ML estimates (not first-principles results)

## film of trigonal titanium ditelluride (0001) on cubic magnesium oxide (100)
ML-r²SCAN+rVV10 results
remark: this method failed a lab check
work of separation: 0.36 J/m²

## film of cubic YAg(100) on cubic copper(111)
ML-r²SCAN+rVV10 results
remark: this method failed a lab check
work of separation: 2.95 J/m²

## film of rhombohedral LiPb(11-20) on hexagonal Nb3Se4(10-10)
ML-r²SCAN+rVV10 results
remark: this method failed a lab check
work of separation: 1.11 J/m²

## P213 CoSi(100) on P3221 SiO2(01-11)
ML-r²SCAN+rVV10 results
remark: this method failed a lab check
work of separation: 1.43 J/m²

## film of cubic cadmium sulfide (110) on tetragonal barium ditelluride (100), lattice match 2
ML-r²SCAN+rVV10 results
remark: this method failed a lab check
work of separation: 0.60 J/m²

## film of cubic MgAu(111) on hexagonal SrCuAs(0001)
ML-r²SCAN+rVV10 results
remark: this method failed a lab check
work of separation: 1.32 J/m²

## Fd-3m HfW2(111) on P63/mmc CaIn2P2(0001)
ML-r²SCAN+rVV10 results
remark: this method failed a lab check
work of separation: 3.40 J/m²

## film of tetragonal silver gallium telluride (110) on aluminum(100) [Fd-3m]
ML-r²SCAN+rVV10 results
remark: this method failed a lab check
work of separation: 0.97 J/m²

## film of cubic SrHg(111) on cubic TiIr3(110)
ML-r²SCAN+rVV10 results
remark: this method failed a lab check
work of separation: 2.94 J/m²

## R3m Sb2TeSe2(0001) on Pnnm RuAs2(010)
ML-r²SCAN+rVV10 results
remark: this method failed a lab check
work of separation: 0.42 J/m²

## film of cubic potassium hexafluorosilicate (110) on tetragonal thorium tetrachloride (101)
ML-r²SCAN+rVV10 results
remark: this method failed a lab check
work of separation: 0.28 J/m²

## film of rhombohedral alumina(0001) on cubic yttrium hexaboride (111), lattice match 2
ML-r²SCAN+rVV10 results
remark: this method failed a lab check
work of separation: 1.36 J/m²